Estimates from a network trained on simulations

crystal  symmetry  theory  result
Sr2S3 (strontium sulfide)  I41md  ML-r²SCAN  r2SCAN-calculated ε_inf 4.8
CuSc2TeO6  Pnma  ML-r²SCAN  ion-clamped dielectric constant 5.4
Rb4P21I  Imma  ML-r²SCAN  ion-clamped dielectric constant 5.2
MgZrN2 (magnesium zirconium nitride)  Fd-3m  ML-r²SCAN  r2SCAN-calculated ε_inf 7.9
Ba2PN3  P63/mmc  ML-HSE06  ion-clamped dielectric constant 4.8
Ca3Ti2S3O12  P4/mmm  ML-HSE06  ion-clamped dielectric constant 3.4
C17H14NOP  P-1  ML-HSE06, on the structure from r²SCAN  electronic contribution to the relative permittivity at the HSE06 level 2.9
Ba2ZnSn2OS6  P-421m  ML-r²SCAN  ion-clamped dielectric constant 4.7
Ba2HfF8 (barium hafnium fluoride)  Pnma  ML-HSE06  ion-clamped dielectric constant 2.4
SrY2Si3O10  P21/m  ML-r²SCAN  ion-clamped dielectric constant 3.0
TiNbO3N  P21  ML-HSE06  ion-clamped dielectric constant 7.1
Sr2PbS3 (strontium lead sulfide)  Pmmn  ML-r²SCAN  r2SCAN-calculated ε_inf 6.3
Sc3BiS6 (scandium bismuth sulfide)  R3  ML-r²SCAN  ion-clamped dielectric constant 8
Mn3In2As4F30  I-42m  ML-HSE06  ion-clamped dielectric constant 2.0
TeS  P1  ML-HSE06  ion-clamped dielectric constant 10
K2NaCrCl6  Fd-3m  ML-HSE06  ion-clamped dielectric constant 2.7
CsAlAsS4  P-1  ML-HSE06, on the structure from r²SCAN+rVV10  electronic contribution to the relative permittivity at the HSE06 level 4.0
RbYS2 (rubidium yttrium sulfide)  R-3m  ML-r²SCAN and r²SCAN+rVV10  ion-clamped dielectric constant 4.4
HgInPSe  Pmn21  ML-r²SCAN and r²SCAN+rVV10  ion-clamped dielectric constant 11
Tl3NbO4 (thallium niobium oxide)  I-43m  ML-r²SCAN  r2SCAN-calculated ε_inf 4.9
Cu3TaSe2O2  F-43m  ML-r²SCAN  r2SCAN-calculated ε_inf 6.3
Zn2MgF5 (zinc magnesium fluoride)  C2/c  ML-r²SCAN0  ion-clamped dielectric constant 2.3
Tl2HgReCl8 (thallium mercury rhenium chloride)  P-1  ML-HSE06  ion-clamped dielectric constant 3.8
Sr6N3I2Br  P-3m1  ML-r²SCAN  ion-clamped dielectric constant 4.8
K2MgHfS4 (potassium magnesium hafnium sulfide)  P2/m  ML-r²SCANh  ion-clamped dielectric constant 4.7
La2MgMnSe5 (lanthanum magnesium manganese selenide)  P21  ML-HSE06  ion-clamped dielectric constant 7.2
Rb2BePbO4 (rubidium beryllium lead oxide)  I-42m  ML-r²SCAN  ion-clamped dielectric constant 3.7
Li4Ga4Te3Se3S2  P-1  ML-HSE06  ion-clamped dielectric constant 5.5
CaCuTa2O7 (calcium copper tantalum oxide)  P21/c  ML-HSE06  ion-clamped dielectric constant 4.4
Cu2GaAlSe4 (copper gallium aluminum selenide)  Pc  ML-HSE06  ion-clamped dielectric constant 6.9
BaFe2O4 (barium iron oxide)  P21/c  ML-r²SCANh  ion-clamped dielectric constant 3.9
CsAs2NO4  P-1  ML-r²SCAN  r2SCAN-calculated ε_inf 2.9